Properties predicted by machine learning for real and hypothetical materials (not simulated directly)

ML-DFT (r2SCAN) run on Bi3Pd3O11 in Pn-3 finished: estimated band gap Eg = 0.00 eV
ML-DFT (r2SCAN) run on MgSn2O3 in Pnma, (001) face finished: ionization energy = 4.66 eV
ML-r2SCAN+U run on Fe4MgCr3O12 in Pna21 (remark: without LO-TO splitting) finished: highest-frequency Γ mode without LO–TO splitting = 721 1/cm
ML-hybrid DFT (HSE06) run on Li2Mg4SiTe3 in Pmmn finished: estimated band gap Eg = 1.70 eV
ML-DFT (r2SCAN) run on titanium containing dissolved cadmium at 600 kelvin finished: free energy of solute segregation to grain boundaries = -0.26 eV
ML-DFT (r2SCAN) run on BaGe(PO4)2 in C2/m finished: r2SCAN-calculated ε_inf = 2.81
ML-hybrid DFT (HSE06) run on Ta4Mn2Cu2Ag2Sb2O13 in P4/nmm finished: estimated band gap Eg = 0.54 eV
ML-r2SCAN+rVV10 run on InAsTe3 in P3m1 finished: estimated band gap Eg = 0.17 eV